Values estimated by a neural network for materials that may not exist (not first-principles results)

| compound | symmetry | functional | remark | highest zone-center phonon frequency [cm⁻¹] |
|---|---|---|---|---|
| Ba₈HP₅ | I4̄ | ML-r²SCAN+rVV10 | without LO-TO splitting | 376 |
| AgBaScSeTe₂ | Cmcm | ML-r²SCAN+rVV10 | without LO-TO splitting | 206 |
| Cd₄Mg₃O₃S₈Se₄Zn₈ | P1 | ML-r²SCAN+rVV10 | without LO-TO splitting | 527 |
| H₂Ir₂C₄S | I4̄2d | ML-r²SCAN+rVV10 | without LO-TO splitting | 2844 |